Estimated by a model fitted to DFT

surrogate hybrid DFT (HSE06) run on anatase TiO₂, carbon–calcium defect pair (C_O–Ca_Ti) finished: pair binding energy for Fermi level in the middle of the gap (positive means attraction) = 1.67 eV
estimated hybrid DFT (HSE06) run on beta-Ga₂O₃ (C2/m), carbon–hafnium defect pair (C_Ga–Hf_Ga) (remark: shallow levels aren't counted) finished: transition level ε(2+/0) measured from the VBM = 4.02 eV
ML-predicted hybrid DFT (HSE06) run on wurtzite GaN (P63mc), Ca on Ga's site next to Y on Ga's site finished: pair binding energy for Ca_Ga¹⁺ + Y_Ga⁰ -> (Ca_Ga–Y_Ga)¹⁺ (positive means attraction) = 0.07 eV
estimated hybrid DFT (HSE06) run on baddeleyite (ZrO₂), calcium–potassium defect pair (Ca_Zr–Kᵢ) (remark: shallow levels aren't counted) finished: transition level ε(1+/1−) measured from the VBM = 1.11 eV